Properties predicted by machine learning for materials that may not exist (not simulated directly)

## Sc$_{6}$WO$_{12}$ in No. 148
ML-DFT-r2SCAN results
predicted volume deformation potential of the band gap a$_{V}$: 0.07 eV

## AgMgInF$_{6}$ in No. 5
ML-DFT-r2SCAN results
predicted volume deformation potential of the band gap a$_{V}$: 3.16 eV

## C$_{32}$H$_{24}$Br$_{4}$N$_{8}$O$_{10}$Mg in No. 2
ML-r2SCAN+rVV10 results
predicted volume deformation potential of the band gap a$_{V}$: 0.73 eV

## BaZnB$_{2}$O$_{5}$ in No. 14
ML-DFT-r2SCAN results
predicted volume deformation potential of the band gap a$_{V}$: -4.03 eV

## C$_{8}$H$_{7}$CoN$_{3}$OS$_{2}$ in No. 2
ML-r2SCAN+rVV10 results
predicted volume deformation potential of the band gap a$_{V}$: 0.32 eV

## Sr$_{2}$NbPO$_{6}$ in No. 87
ML-r2SCAN+U results
predicted volume deformation potential of the band gap a$_{V}$: 2.02 eV

## SrMgAs$_{2}$O$_{5}$ in No. 14
ML-DFT-r2SCAN results
predicted volume deformation potential of the band gap a$_{V}$: 1.17 eV

## Cd2SnSiP4 in I-4
ML-DFT-r2SCAN results
predicted volume deformation potential of the band gap a$_{V}$: -5.92 eV

## BaInTe$_{2}$ in No. 76
ML-r2SCAN+rVV10 results
predicted volume deformation potential of the band gap a$_{V}$: 2.19 eV

## BeZnCu$_{21}$Au$_{7}$Se$_{2}$O$_{14}$ in No. 1
ML-DFT-r2SCAN results
predicted volume deformation potential of the band gap a$_{V}$: -0.17 eV

## Fe$_{7}$CuRe$_{2}$O$_{13}$ in No. 146
ML-r2SCAN+U results
predicted volume deformation potential of the band gap a$_{V}$: 0.70 eV

## Na2ZrSe3 in C2/m
ML-DFT-r2SCAN results
predicted volume deformation potential of the band gap a$_{V}$: 1.67 eV